Values estimated by a neural network for possibly hypothetical materials

ML-DFT-r2SCAN run on Ga2Co3 (space group Cmce, #64) finished: E_f = -0.08 eV per atom
ML-DFT-r2SCAN run on C2H7B7P2BrCl (space group P21/c, #14) finished: estimated band gap Eg = 3.94 eV
ML-r2SCAN+rVV10 run on monolayer ZrS3 on Tl(0001) finished: unrelaxed work of adhesion = 0.48 J m⁻²
ML-r2SCAN+rVV10 with HSE06 band edges run on Sr-terminated SrHfO3 (101)/Co (0001) interface finished: electron Schottky barrier = 2.34 eV
ML-DFT-r2SCAN run on MgTa8Ge3B8 (space group P2/m, #10) finished: estimated band gap Eg = 0.00 eV
ML-r2SCAN+rVV10 with HSE06 band edges run on Cd3HgTe4 (space group I-42m, #121), point defect v_Te, at the defect's most favorable μ limit (remark: further charges may be stable) finished: formation energy for EF in the middle of the band gap = 1.72 eV
ML-HSE06 with spin-orbit coupling where it matters, averaged at 300 K, over all directions run on CdTl4As4S (space group R3m), carriers: holes finished: average hole effective mass (HSE06) = 0.33 m₀
ML-DFT-PBEsol run on CrAu8In2 (space group Immm, #71), neutral point defect v_In, In-rich finished: formation energy E_f = 1.04 eV
ML-DFT-r2SCAN run on SrBi2P2 (space group I4/mmm), Bi and Sr on each other's sites, charge: 0 finished: energy required to interchange two atoms on nearby lattice sites = 1.36 eV
ML-DFT-r2SCAN run on Sc4Rh2In (space group R-3m, #166) finished: E_f = -0.70 eV per atom
ML-r2SCAN+U+rVV10 run on SiSnO3 (space group R-3, #148), (0001) facet finished: VBM depth below vacuum = 5.19 eV
ML-DFT-r2SCAN run on Ti3Au/GaAs (001) finished: energy per unit interface area = 0.05 J m⁻²
ML-DFT-r2SCAN run on BaLa3Sb3S (space group P4/nmm, #129) finished: estimated band gap Eg = 0.00 eV
ML-r2SCAN with HSE06 band edges run on Sc2WO6 (space group P42/mnm, #136), point defect N_O, at the defect's most favorable μ limit (remark: further charges may be stable) finished: formation energy for EF in the middle of the band gap = 2.34 eV
ML-DFT-r2SCAN run on SrAl2O4 (space group Pmm2, #25) finished: static εr = 9.7
ML-r2SCAN+rVV10 run on film of Cmcm BaPdS2 (010) on I-42d CuInSe2 (110) (remark: this method failed a lab check) finished: work of separation = 0.61 J m⁻²